A fitted model's guesses for real and hypothetical materials (not calculations):

Si₂O₃F₂ (space group P321), (112̄1) surface plane / ML-r²SCAN / ionization energy: 8.74 eV
Al₃HfSe (space group Pnma), Va_Se⁰, Se-rich / ML-r²SCAN / formation energy: 2.63 eV
cubic YMg (110)/hexagonal aluminum nitride (101̄0) Schottky contact, coincidence cell 2 / ML-r2SCAN+rVV10 with HSE06 band edges (remark: this method failed a lab check) / electron barrier: 2.43 eV
ZnMg₂Na₆HF₁₁ (space group P3̄m1) / ML-r²SCAN / bulk modulus: 63 GPa
IO₂F (space group Pca2₁) / ML-HSE06 / estimated band gap: 4.41 eV
Ti₆₀Fe₂₄Nb₇B₉ glass / ML-r²SCAN (remark: a learned potential made the glass) / density: 5.57 g/cm³
GaAs0.875Sb0.125/In0.0625Al0.9375As on InP(001) / ML-HSE06 + SOC (remark: this method failed a lab check) / hole barrier from the first layer into the second: 0.63 eV
Ru₂SrGe₂Si (space group P4/mmm) / ML-r²SCAN / estimated band gap: 0.00 eV
cubic lanthanum aluminate (110)/cubic tin (110) heterointerface, coincidence cell 2 / ML-r2SCAN+rVV10 with HSE06 band edges / valence offset (film less substrate): -3.69 eV
ZnCa₅O₆ (space group C2/m), Ni_Zn / ML-HSE06 (remark: further charges may be stable) / transition level above valence band (+1/0): 0.85 eV
chalcopyrite AlLiTe₂, Teᵢ / ML-r2SCAN+rVV10 with HSE06 band edges (remark: further charges may be stable) / transition level above valence band (+1/0): 0.54 eV
Ti₂Sr₆SiN₉ (space group P1̄) / ML-r²SCAN / formation energy: -1.28 eV/atom